ML estimates

Task: estimate the ML-r2SCAN result for SnAlMg$_{11}$ (space group No. 12).
Answer: lowest plasma frequency ω$_{p}$ 5.7 eV